Estimates, from a fitted model

Columns: ML-estimated melting point [K]; ML-estimated atomic volume [Å³]; ML-estimated thermal conductivity [W/(m K)]; ML-estimated bulk modulus [GPa]; ML-estimated formation enthalpy [eV per atom]
monoclinic Al0.06Ga1.94S3 (C2/m): 1341 21.4 2.3 46.7 -1.04
Nb0.75Hf0.25C0.87: 3456 11.83 28 263 -0.83
Li2Sn2O3: 1029 15.14 2.2 35.4 -1.72
Ni3Lu: 1632 13.90 19 144 -0.41
Er2Zn3Se6: 1486 24.3 1.5 50 -1.39
Ca8Al4Si7: 1422 23.6 5.9 58 -0.49
AsH3O4: 478 10.58 2.8 23.6 -1.19
Ti3O1.23S0.06: 2124 12.80 5.1 186 -1.79